Neural-network predictions for known or invented materials (not calculations)

Task: estimate the ML-r2SCAN result for Sb3Zn on amorphous ZrO2 (remark: a learned potential made the glass; this method failed a lab check).
Answer: effective work function 4.4 eV

Task: estimate the ML-r²SCAN+rVV10 with HSE06 band edges result for the R3̄c AlF₃ (101̄1)/P4₂/nmc HfO₂ (100) heterointerface.
Answer: valence offset (film less substrate) -4.4 eV

Task: estimate the ML-r2SCAN result for trigonal Ba₃PaZr₂O₉ (P31m).
Answer: bulk modulus 139 GPa

Task: estimate the ML-r2SCAN result for Mg at infinite dilution in hexagonal copper (P6₃/mmc).
Answer: heat of solution from its element 0.0 eV

Task: estimate the ML-r²SCAN with HSE06 band edges result for Fe3Si on Si(110), with segregated Al (remark: this method failed a lab check).
Answer: electron barrier 0.4 eV

Q: What does ML-r²SCAN+rVV10 give for glassy Mg₃₅.₇P₆.₂Al₂.₇O₅₅.₄ (remark: a learned potential made the glass)?
A: The Young's modulus is 116 GPa.

Task: estimate the ML-r²SCAN+rVV10 result for the (11-20) surface of MgAg4RuC2 (R-3m).
Answer: work function 4.3 eV

Q: What does ML-r2SCAN give for tetragonal Zr₃Mn₈Ga₉Si (I4/mmm)?
A: The formation energy is -0.4 eV/atom.

Q: What does ML-r²SCAN+rVV10 give for trigonal Ba₂NdC₂ (P3̄m1) (remark: 4f levels left out)?
A: The estimated band gap is 0.0 eV.

Q: What does ML-r2SCAN give for tetragonal CaZrTi₂Pb₂O₉ (I4/mcm)?
A: The bulk modulus is 158 GPa.

Q: What does ML-r²SCAN with HSE06 band edges give for a Fe-for-Mg substitution in antifluorite dimagnesium silicide (remark: further charges may be stable)?
A: The transition level above valence band (0/-1) is 0.5 eV.

Task: estimate the ML-r²SCAN+rVV10 result for triclinic C₁₆H₂₂N₁₀O₁₀ (P1̄).
Answer: hole mass 10 m_e

Q: What does ML-HSE06 give for a (0 1 0)-oriented surface of monoclinic thulium orthoniobate (P2/c) (from the bulk band edges) (remark: 4f levels left out)?
A: The ionization energy is 8.7 eV.

Task: estimate the ML-r2SCAN result for glassy Nb₁₈.₉W₆.₂Mg₄.₄O₇₀.₄ (remark: a learned potential made the glass).
Answer: static dielectric constant 17

Q: What does ML-r2SCAN give for orthorhombic YRu₂GeC (Cmcm)?
A: The bulk modulus is 185 GPa.

Q: What does ML-r2SCAN give for a (112̄3)-oriented surface of rhombohedral LaZn₃Bi₂Sb (R3m)?
A: The surface energy is 0.5 J/m2.

Task: estimate the ML-r2SCAN result for trigonal WUTi (P3̄m1).
Answer: phonon-limited resistivity at 300 K 59 μΩ cm

Task: estimate the ML-r2SCAN result for amorphous Mg66Ta22Zr12 (remark: a learned potential made the glass).
Answer: formation energy 0.2 eV/atom

Task: estimate the ML-DD-RSH-CAM result for a missing Mg atom in rhombohedral Ba₂Mg(BO₃)₂ (R3̄m) (remark: further charges may be stable).
Answer: transition level above valence band (0/-1) 1.8 eV

Task: estimate the ML-r2SCAN result for a (0 3 1)-oriented surface of orthorhombic Ba₄MgSi₂N₆ (Fddd).
Answer: ionization energy 1.9 eV

Q: What does ML-r²SCAN+rVV10 give for the (031) surface of PdIr2 (Immm)?
A: The surface energy is 2.6 J/m2.

Q: What does ML-r2SCAN give for tetragonal Sc₃MnZn₁₀Au₄ (P4₂/m)?
A: The shear modulus is 34 GPa.

Q: What does an ML model of the study of a defect (r²SCAN+rVV10, against HSE06's band edges) give for Zn on Al's site in Al2SbP (I-42d) (remark: further charges may be stable)?
A: The defect's formation energy in mid-gap, under the growth that favours it is 0.3 eV.

Task: estimate the ML-r²SCAN+rVV10 result for orthorhombic RaCaMnS₃ (Cmcm).
Answer: mean electron effective mass 0.7 m_e

Q: What does ML-r²SCAN+rVV10 give for orthorhombic Rb₂NaGaBi₂ (Ibam) (remark: without LO-TO splitting)?
A: The highest zone-center phonon frequency is 195 cm-1.

Task: estimate the ML-r²SCAN with HSE06's shift result for amorphous Mg93Nb7 oxynitride with 9% N (remark: a learned potential made the glass; this method failed a lab check).
Answer: estimated Tauc gap 3.9 eV

Task: estimate the ML-r²SCAN, quasi-harmonic to first order result for cubic LiTb₄In₆Bi₆ (Im3̄m).
Answer: mean linear thermal expansion at 300 K by r2SCAN 20 10⁻⁶/K

Task: estimate the ML-HSE06+SOC result for an Al₀.₈₇₅Ga₀.₁₂₅Sb/In₀.₂₅Al₀.₃₇₅Ga₀.₃₇₅Sb heterostructure, coherently strained to (110)-oriented InP (remark: this method failed a lab check).
Answer: electron barrier from the first layer into the second 0.0 eV

Task: estimate the ML-LDA result for orthorhombic Rh₃Co₂Si₃ (Cmcm).
Answer: shear modulus 97 GPa

Q: What does ML-r2SCAN give for amorphous Fe75Co18Ba7 (remark: a learned potential made the glass)?
A: The formation energy is 0.1 eV/atom.

Q: What does ML-PBEsol give for a (1 1 0)-oriented surface of tetragonal Sc₂NbGe₂ (P4/mbm)?
A: The work function is 3.6 eV.

Q: What does ML-HSE06 give for triclinic cupric triflate (P1̄)?
A: The estimated band gap is 4.2 eV.